{"compound": "InxGa1−xSb (x = 0.3125)–CdSe heterointerface, (001) orientation, at the in-plane lattice constant of ZnS0.5Se0.5", "method": "ML-HSE06 + spin-orbit coupling", "remark": "this method failed a lab check", "band offset CBM(second layer) − CBM(first layer) [eV]": -0.5}
{"compound": "InxGa1−xP (x = 0.3125)–In0.6875Al0.0625Ga0.25P heterointerface, (110) orientation, at the in-plane lattice constant of GaAs", "method": "ML-HSE06 + spin-orbit coupling", "remark": "this method failed a lab check", "band offset CBM(second layer) − CBM(first layer) [eV]": -0.1}
{"compound": "In0.3125Ga0.6875As0.75Sb0.25–In0.5Al0.5As0.25P0.75 heterointerface, (001) orientation, at the in-plane lattice constant of InP", "method": "ML-HSE06 + spin-orbit coupling", "remark": "this method failed a lab check", "band offset CBM(second layer) − CBM(first layer) [eV]": 0.6}
{"compound": "AlAs0.75Sb0.25/In0.375Ga0.625As on InP(001)", "method": "ML-HSE06 + spin-orbit coupling", "remark": "this method failed a lab check", "band offset CBM(second layer) − CBM(first layer) [eV]": -0.7}
{"compound": "In0.5625Al0.0625Ga0.375As/In0.8125Al0.1875P on AlP0.625Sb0.375(110)", "method": "ML-HSE06 + spin-orbit coupling", "remark": "this method failed a lab check", "band offset CBM(second layer) − CBM(first layer) [eV]": 0.5}
{"compound": "InxGa1−xAs (x = 0.375)–InAs1−xPx (x = 0.8125) heterointerface, (110) orientation, at the in-plane lattice constant of AlP", "method": "ML-HSE06 + spin-orbit coupling", "remark": "this method failed a lab check", "band offset CBM(second layer) − CBM(first layer) [eV]": -0.1}
{"compound": "CdxMg1−xS (x = 0.25)–AlAs heterointerface, (110) orientation, at the in-plane lattice constant of GaAs", "method": "ML-HSE06 + spin-orbit coupling", "remark": "this method failed a lab check", "band offset CBM(second layer) − CBM(first layer) [eV]": 0.2}
{"compound": "Al0.125Ga0.875As0.875Sb0.125–InxAl1−xP (x = 0.375) heterointerface, (001) orientation, at the in-plane lattice constant of AlAs0.375Sb0.625", "method": "ML-HSE06 + spin-orbit coupling", "remark": "this method failed a lab check", "band offset CBM(second layer) − CBM(first layer) [eV]": 0.3}
{"compound": "Hg0.4375Zn0.0625Cd0.5Te–MgSe1−xTex (x = 0.875) heterointerface, (110) orientation, at the in-plane lattice constant of Zn0.0625Cd0.9375Te", "method": "ML-HSE06 + spin-orbit coupling", "remark": "this method failed a lab check", "band offset CBM(second layer) − CBM(first layer) [eV]": 1.3}
{"compound": "Si1−xGex (x = 0.21875)–Si1−xGex (x = 0.65625) heterointerface, (001) orientation, at the in-plane lattice constant of Si0.71875Ge0.28125", "method": "ML-HSE06 + spin-orbit coupling", "remark": "this method failed a lab check", "band offset CBM(second layer) − CBM(first layer) [eV]": 0.2}
{"compound": "Al0.125Ga0.875As0.625P0.375/MgS0.8125Se0.1875 on Ge(110)", "method": "ML-HSE06 + spin-orbit coupling", "remark": "this method failed a lab check", "band offset CBM(second layer) − CBM(first layer) [eV]": 0.2}
{"compound": "InAs–CdS1−xSex (x = 0.5625) heterointerface, (001) orientation, at the in-plane lattice constant of InAs", "method": "ML-HSE06 + spin-orbit coupling", "remark": "this method failed a lab check", "band offset CBM(second layer) − CBM(first layer) [eV]": 0.3}
{"compound": "Al0.25Ga0.75N/Mg0.125Cd0.0625Zn0.8125O on ZnO(0001)", "method": "ML-HSE06 + spin-orbit coupling", "remark": "this method failed a lab check", "band offset CBM(second layer) − CBM(first layer) [eV]": -0.6}
{"compound": "AlxGa1−xAs (x = 0.875)–AlxGa1−xP (x = 0.1875) heterointerface, (001) orientation, at the in-plane lattice constant of AlAs0.4375P0.5625", "method": "ML-HSE06 + spin-orbit coupling", "remark": "this method failed a lab check", "band offset CBM(second layer) − CBM(first layer) [eV]": 0.0}
{"compound": "InxGa1−xAs (x = 0.375)–ZnS0.625Se0.25Te0.125 heterointerface, (110) orientation, at the in-plane lattice constant of InP", "method": "ML-HSE06 + spin-orbit coupling", "remark": "this method failed a lab check", "band offset CBM(second layer) − CBM(first layer) [eV]": 0.4}
{"compound": "In0.5Ga0.5As0.3125P0.6875/Al0.875Ga0.125As0.6875Sb0.3125 on InAs(001)", "method": "ML-HSE06 + spin-orbit coupling", "remark": "this method failed a lab check", "band offset CBM(second layer) − CBM(first layer) [eV]": 0.6}
{"compound": "Al0.625Ga0.375Sb/In0.8125Al0.1875As0.6875Sb0.3125 on Al0.0625Ga0.9375Sb(001)", "method": "ML-HSE06 + spin-orbit coupling", "remark": "this method failed a lab check", "band offset CBM(second layer) − CBM(first layer) [eV]": -1.1}
{"compound": "AlxGa1−xSb (x = 0.125)–In0.25Al0.125Ga0.625As heterointerface, (110) orientation, at the in-plane lattice constant of GaSb", "method": "ML-HSE06 + spin-orbit coupling", "remark": "this method failed a lab check", "band offset CBM(second layer) − CBM(first layer) [eV]": -1.0}
{"compound": "InxAl1−xAs (x = 0.375)–AlP1−xSbx (x = 0.25) heterointerface, (001) orientation, at the in-plane lattice constant of GaAs", "method": "ML-HSE06 + spin-orbit coupling", "remark": "this method failed a lab check", "band offset CBM(second layer) − CBM(first layer) [eV]": -0.4}
{"compound": "AlAs0.1875P0.8125/MgS0.75Se0.125Te0.125 on GaAs(001)", "method": "ML-HSE06 + spin-orbit coupling", "remark": "this method failed a lab check", "band offset CBM(second layer) − CBM(first layer) [eV]": 0.6}
{"compound": "GaAs1−xSbx (x = 0.6875)–InxAl1−xAs (x = 0.25) heterointerface, (110) orientation, at the in-plane lattice constant of InP", "method": "ML-HSE06 + spin-orbit coupling", "remark": "this method failed a lab check", "band offset CBM(second layer) − CBM(first layer) [eV]": 0.1}
{"compound": "InxAl1−xP (x = 0.3125)–AlxGa1−xP (x = 0.25) heterointerface, (001) orientation, at the in-plane lattice constant of GaAs", "method": "ML-HSE06 + spin-orbit coupling", "remark": "this method failed a lab check", "band offset CBM(second layer) − CBM(first layer) [eV]": 0.0}
{"compound": "AlSb1−xPx (x = 0.1875)–Zn0.875Cd0.125S0.5Se0.3125Te0.1875 heterointerface, (001) orientation, at the in-plane lattice constant of Si", "method": "ML-HSE06 + spin-orbit coupling", "remark": "this method failed a lab check", "band offset CBM(second layer) − CBM(first layer) [eV]": 0.1}
{"compound": "In0.625Al0.25Ga0.125P–Hg0.3125Zn0.6875S0.4375Te0.5625 heterointerface, (001) orientation, at the in-plane lattice constant of InP", "method": "ML-HSE06 + spin-orbit coupling", "remark": "this method failed a lab check", "band offset CBM(second layer) − CBM(first layer) [eV]": -0.3}
{"compound": "GaAs1−xSbx (x = 0.25)–Al0.125Ga0.875As0.1875Sb0.8125 heterointerface, (110) orientation, at the in-plane lattice constant of Zn0.5Mg0.5Te", "method": "ML-HSE06 + spin-orbit coupling", "remark": "this method failed a lab check", "band offset CBM(second layer) − CBM(first layer) [eV]": 0.6}
{"compound": "InxGa1−xP (x = 0.9375)–AlAs1−xSbx (x = 0.625) heterointerface, (001) orientation, at the in-plane lattice constant of InP", "method": "ML-HSE06 + spin-orbit coupling", "remark": "this method failed a lab check", "band offset CBM(second layer) − CBM(first layer) [eV]": 0.6}
{"compound": "Hg0.5625Cd0.4375Se/MgSe0.25Te0.75 on GaSb(001)", "method": "ML-HSE06 + spin-orbit coupling", "remark": "this method failed a lab check", "band offset CBM(second layer) − CBM(first layer) [eV]": 1.7}
{"compound": "GaAs–Al0.75Ga0.25As0.9375P0.0625 heterointerface, (001) orientation, at the in-plane lattice constant of GaAs", "method": "ML-HSE06 + spin-orbit coupling", "remark": "this method failed a lab check", "band offset CBM(second layer) − CBM(first layer) [eV]": 0.2}
{"compound": "Si/Si0.96875Ge0.03125 on Ge(001)", "method": "ML-HSE06 + spin-orbit coupling", "remark": "this method failed a lab check", "band offset CBM(second layer) − CBM(first layer) [eV]": 0.0}
{"compound": "In0.3125Al0.25Ga0.4375As–Zn0.5625Mg0.4375S0.4375Te0.5625 heterointerface, (001) orientation, at the in-plane lattice constant of GaAs", "method": "ML-HSE06 + spin-orbit coupling", "remark": "this method failed a lab check", "band offset CBM(second layer) − CBM(first layer) [eV]": 0.5}
{"compound": "InAs–AlxGa1−xSb (x = 0.0625) heterointerface, (110) orientation, at the in-plane lattice constant of GaAs", "method": "ML-HSE06 + spin-orbit coupling", "remark": "this method failed a lab check", "band offset CBM(second layer) − CBM(first layer) [eV]": 0.6}
{"compound": "In0.6875Al0.125Ga0.1875P–GaSb heterointerface, (110) orientation, at the in-plane lattice constant of GaAs0.4375Sb0.5625", "method": "ML-HSE06 + spin-orbit coupling", "remark": "this method failed a lab check", "band offset CBM(second layer) − CBM(first layer) [eV]": 0.4}